Rough figures, taken from calculations and perturbed at random

Calculations on an indium–arsenic defect pair (In_Ga–As_Ga) in GaAs with approximate hybrid DFT (HSE06) yield a transition level above valence band (+2/+1) of 0.18 eV.

With approximate hybrid DFT (HSE06), we obtain for Ti on Hf's site next to a vacancy of Hf in HfO2 (Pca21) (remark: Ti_Hf–v_Hf(+2) can rearrange into a lower defect; the host may rearrange around Ti_Hf–v_Hf(+2); Ti_Hf–v_Hf can rearrange into a lower defect; the host may rearrange around Ti_Hf(+2); v_Hf(0) can rearrange into a lower defect; the host may rearrange around v_Hf(0); v_Hf can rearrange into a lower defect) a binding energy (positive if they attract) (Ti_Hf(+2) + v_Hf(0) → Ti_Hf–v_Hf(+2)) of 0.61 eV.